Learned estimates of DFT results for materials that may not exist (not calculations)

Pd₃Sn contact on ZnTe(110); ML-r2SCAN meta-GGA; interfacial energy γ: 0.81 J/m²
stack with a mixed oxide of tungsten (50%) and lutetium (50%) between amorphous SiO₂ and amorphous HfO₂; ML-r2SCAN meta-GGA (remark: a learned potential made the glass; this method failed a lab check; the HfO2 is largely crystalline); Vt shift: -0.083 V